Within ML-r2SCAN+rVV10, Cs2K7Tl5PbBr20 (R-3m) is found to have an E_form (SOC) of -1.44 eV/atom.
Y4RhCo12 (Im-3m) was studied in ML-r2SCAN, where its elastic modulus c11 equals 176 GPa.
Within ML-r2SCAN, LaGeTaO6 (P312) is found to have an energy harvesting figure of merit in the optimum orientation of 2.28 GPa.
Fm-3m PtIn2(111) on Pm-3m NiAl(110) was studied in ML-r2SCAN+rVV10, where its junction contact potential equals -0.70 eV.
Within ML-r2SCAN, SAg2Ga6 (Immm) is found to have a spectral extent of optical hyperbolicity of 0.000 eV.
SrGd2Fe2O7 (R3m) was studied in ML-r2SCAN+U, where its hole density-of-states effective mass equals 2.92 m_e.
Within ML-r2SCAN with HSE06's shift, melt-quenched amorphous aluminum silicon hafnium oxide (Si/(Al+Si+Hf) = 0.32, Hf/(Al+Si+Hf) = 0.29) (remark: a learned potential made the glass; this method failed a lab check) is found to have a refractive index at 633 nm of 1.737.
Within ML-r2SCAN, Hf6In2N (P-3m1) is found to have a density of 12.5 g/cm3.
Within ML-r2SCAN, Ta2N3Cl (P-1) is found to have an average volume per atom of 15.8 Å3/atom.
Ge3PdO8 (Aea2) was studied in ML-r2SCAN+U+rVV10, where its universal anisotropic index equals 1.76.
Li2Pd3O4 (Immm) was studied in ML-r2SCAN, where its polaron-renormalized electron effective mass equals 2.01 m_e.
Within ML-r2SCAN+rVV10, InAlSe2 (P-1) is found to have a κ_min of 0.393 W/m·K.
CaVMnP2 (I-4m2) was studied in ML-r2SCAN, where its v_F,rms equals 2.95 ×10⁵ m/s.
Within ML-r2SCAN+rVV10, Si12H18F2S2O2 (P-1) is found to have a Poisson's ratio of 0.282.
MoMn2Pt9 (P4/mmm) was studied in ML-r2SCAN, where its saturation magnetic polarisation J_s equals 0.657 T.
Within ML-r2SCAN shifted to the HSE06 gap + SOC, TlIrO3Br (P21/m) is found to have an Abbe number of 8.1.
Within ML-r2SCAN shifted to the HSE06 gap, BaCaRu2O8 (R-3) is found to have a long-wavelength refractive index of 2.06.
S16H12Cl2ZnF4O2 (P-1) was studied in ML-r2SCAN+rVV10, where its elastic modulus c13 equals 9 GPa.
Within ML-r2SCAN, KTa(PO4)2 (C2/c) is found to have a hole density-of-states effective mass of 11.2 m_e.
Within ML-r2SCAN, Sr2Fe7Ni5P5Pd3 (P1) is found to have a −ε_1/ε_2 at 633 nm of 0.06.
a Ti2AlC(0001) [P6_3/mmc]/NbC(100) [Fm-3m] junction was studied in ML-r2SCAN+rVV10, where its junction contact potential equals 1.14 eV.
Li2TiSi (P4/mmm) was studied in ML-r2SCAN, where its figure of merit ρ_0λ equals 27.8 ×10⁻¹⁶ Ω m².
Sc8Al3NTe4 (R-3m) was studied in ML-r2SCAN+rVV10, where its imaginary part of the interband dielectric function at 0.75 eV equals 26.4.
Within ML-r2SCAN, Ca3PdRh2 (Cmmm) is found to have a −ε_1/ε_2 at 633 nm of 0.82.
Within ML-r2SCAN, Lu4As3Se (P63/mmc) is found to have a spectral extent of optical hyperbolicity of 0.216 eV.
Within ML-r2SCAN+rVV10, PbFe2NiO6 (P21/c) is found to have an average volume per atom of 11.0 Å3/atom.
a Ba2HfOS3(001) slab (C2/m) was studied in ML-r2SCAN, where its energy of occupied surface states above the valence band maximum equals 0.187 eV.
Within ML-r2SCAN+rVV10 shifted to the HSE06 gap, RbSbAsF7 (P2_1/c) is found to have a refractive index for 589 nm light polarised parallel to the c-axis of 1.61.
Within ML-r2SCAN+rVV10 and r2SCAN, Zn3TeSe2 (Cc) is found to have an elastic modulus c13 of 36 GPa.
Within ML-r2SCAN, LaGe (P-3) is found to have a DOS at the Fermi level of 0.565 per eV per atom.
Within ML-r2SCAN, YIrInGa4 (P4/mmm) is found to have an elastic modulus c11 of 183 GPa.
RaYO2F (P4/mmm) was studied in ML-r2SCAN+rVV10, where its VB1–VB2 splitting equals 0.033 eV.